Surrogate-model predictions for materials that may not exist (not simulated directly):

ML-r²SCAN run on crystalline Pd on Al2O3 (remark: a learned potential made the glass; this method failed a lab check) finished: effective metal work function = 5.3 eV
ML-r2SCAN+rVV10 run on trigonal Cd3In2S6 (P3m1, no. 156) finished: shear elastic modulus = 15 GPa
ML-r2SCAN with HSE06 band edges run on AlN(0001) with a ScRh3 overlayer (remark: this method failed a lab check) finished: φBn = 3.1 eV
ML-r²SCAN run on Ba6Ta18CuRh3 (R-3m) finished: plasma energy = 2.3 eV
ML-r2SCAN with HSE06 band edges run on kiddcreekite Cu6SnWS8, Br_S center, at the chemical potential limit most favorable to the defect (remark: further charges may be stable) finished: E_form (EF at midgap) = 0.8 eV
ML-DD-RSH-CAM run on monoclinic AcTaO4 (P2/c, no. 13), V_O center (remark: further charges may be stable) finished: charge-state transition level (+/0) referenced to the VBM = 4.8 eV
ML-r2SCAN+rVV10 run on Nd4Ge(As2S6)2 (C2/c), (110) surface, from the bulk band edges (remark: 4f levels left out) finished: ionization energy = 5.8 eV
ML-r²SCAN run on rhombohedral Hf3Cr3Sb2 (R32, no. 155) finished: heat of formation = -0.2 eV atom⁻¹